Estimates for ideal, clean interfaces

{"compound": "R-3m PtCoO2(0001) on P-3m1 MgO2H2(0001)", "method": "ML-estimated r2SCAN+rVV10", "remark": "this method failed a lab check: work of separation", "interface separation energy [J/m^2]": 1.15}
{"compound": "Ca(100)/Ag(100) interface", "method": "ML-estimated r2SCAN+rVV10", "interface separation energy [J/m^2]": 1.68}
{"compound": "NbB2(0001)/Hf5Al3N(10-10) interface", "method": "ML-estimated r2SCAN+rVV10", "interface separation energy [J/m^2]": 4.44}
{"compound": "Cu3Ge(001)/YbIn(100) interface", "method": "ML-estimated r2SCAN+rVV10", "interface separation energy [J/m^2]": 2.25}